Estimated by a model fitted to DFT

{"formula": "hafnium oxide", "sg": "Pca2_1, #29", "case": "F interstitial neighboring substitutional Al on the Hf site", "xc": "ML-estimated HSE", "remark": "shallow levels aren't counted", "(0/2-) transition level above the valence band [eV]": 1.79}
{"formula": "3C-silicon carbide", "case": "H interstitial neighboring a Co interstitial", "xc": "ML-estimated HSE", "remark": "shallow levels aren't counted", "(2+/+) double donor level above the valence band [eV]": 1.2}